Machine-learning estimates, not calculations

P63/mmc MnTe(0001) on I4/m Ga2Te5(100)
functional: estimated r2SCAN+rVV10
work of separation: 0.52 J/m²

trigonal CaMg2Sb2(0001)/tetragonal Pb2ZrTiO6(110) [perovskite (100)] interface
functional: estimated r2SCAN+rVV10
work of separation: 1.33 J/m²

Pm-3m TlCl(110) on Ia-3 Y2O3(110)
functional: estimated r2SCAN+rVV10
work of separation: 1.08 J/m²

antifluorite Li2O(111)/hexagonal Na3As(0001) interface
functional: estimated r2SCAN+rVV10
work of separation: 0.39 J/m²